Surrogate-model predictions

Q: What does ML-predicted r2SCAN+rVV10 give for Pm-3m LaMg(110) on I-42d AgAlTe2(101) (remark: this method failed a lab check: work of separation)?
A: The separation work is 1.41 J/m².